Estimated by a model fitted to DFT

wurtzite GaN, arsenic atom occupying a gallium site next to cadmium in place of one gallium atom
functional: ML-predicted HSE06
binding energy (positive if they attract) (between neutral defects): 2.64 eV

bulk 2H-WS2, As on W's site next to Si on W's site
functional: surrogate HSE06
neutral binding energy: 0.11 eV

Si3N4 (P63/m), 0 state of O_N with a neighbouring V_N, β-phase
functional: estimated r2SCAN
activation energy for migration: 5.21 eV

c-Si, silver in place of one silicon atom paired with phosphorus in place of one silicon atom
functional: estimated HSE06
binding energy (positive if they attract) (Ag_Si(-1) + P_Si(+1) → Ag_Si–P_Si(0)): 1.16 eV